A machine-learned model estimated all of the following values to approximate the stated functional; they are not calculations or measurements. Some random noise has been added.

For the binding energy (cost of moving the two defects far apart, all species neutral) of a pair of adjacent defects in silicon comprising a single Re atom replacing Si and a single Ru interstitial, ML-estimated HSE06 yields 1.80 eV.
Going by ML-estimated HSE06, the pair binding strength (energy by which the neutral pair lies below its separate neutral constituents) for an extra Cr atom between lattice sites in the first coordination shell of the As-on-Si substitution in silicon should be 0.26 eV.
Based on ML-estimated HSE06, the binding energy (neutral pair relative to its separate neutral parts, positive if bound) for Al on a host lattice site directly beside substitutional Al in Si (Fd-3m) is estimated at -0.1 eV.
As for germanium containing Hf on a host lattice site and As occupying one Ge site as nearest neighbours, the neutral binding energy (referenced to the two isolated neutral defects, positive if pairing is favoured) with ML-estimated HSE06 comes out at 1.07 eV.
Our ML-estimated HSE06 estimate of the overall binding energy for the dopant-decorated vacancy TeSn3V in Ge (Fd-3m) (remark: all defects neutral) is 3.9 eV.
Q: What is the ML-estimated HSE06 defect-defect binding energy for SiGe with a single C interstitial sitting right next to the Li_i defect (remark: all defects neutral)? A: 1.21 eV.
Note that the ML-estimated HSE06 stepwise interstitial binding energy for the complex formed when one O atom in an interstitial position joins a vacancy whose nearest neighbours include four C in Ge (Fd-3m) (remark: all defects neutral) is 2.1 eV.
The entry for interstitial Al paired with a single Be atom replacing Ge at nearest-neighbour distance in SiGe, ordered as zinc blende (the real alloy is random) records the ML-estimated HSE06 defect-pair binding energy (all species neutral, positive for attraction) as 2.6 eV.
For an extra Ta atom between lattice sites immediately neighbouring Nb at a site normally held by Si in SiGe (F-43m), we find the ML-estimated HSE06 pair stabilization energy (energy saved by combining two neutral defects into a neutral complex) to be about 1.74 eV.
With the ML-estimated HSE06 functional, the pair dissociation energy (energy needed to split the neutral pair into isolated neutral defects) for one Mn atom in an interstitial position next to one B atom in place of a host Ge atom in Ge works out to about 1.9 eV.
The ML-estimated HSE06 prediction for the defect-pair binding energy of Ru on the Si sublattice with Cd occupying one Ge site as its nearest neighbour in SiGe, ordered as zinc blende (the real alloy is random) (remark: all defects neutral) is 0.72 eV.
With the ML-estimated HSE06 functional, the attachment energy (one extra neutral interstitial joining a neutral cluster, positive if bound) for Ge (Fd-3m) containing an extra Ag atom between lattice sites attached to a complex of one vacancy and two Ga on adjoining lattice sites works out to 3.5 eV.
Question: For one Zr atom in an interstitial position with the Cl interstitial as its nearest neighbour in Si, what is the neutral binding energy (referenced to the two isolated neutral defects, positive if pairing is favoured) in ML-estimated HSE06? Answer: 0.6 eV.
Entry for the vacancy-dopant cluster Be4V in germanium with H at an interstitial site attached: ML-estimated HSE06 interstitial detachment energy (cost of moving the added interstitial far from the cluster, all species neutral) = 1.8 eV.
Density functional theory with ML-estimated HSE06 puts the incremental interstitial binding energy for an interstitial B atom bound to the vacancy-dopant cluster Ga4V in Si (Fd-3m) (remark: all defects neutral) at 4.2 eV.
As for Ge (Fd-3m) containing an extra Zn atom between lattice sites attached to the vacancy-dopant cluster Si3V, the sequential binding energy (energy with which the preformed neutral cluster holds one further neutral interstitial) with ML-estimated HSE06 comes out at 4.9 eV.
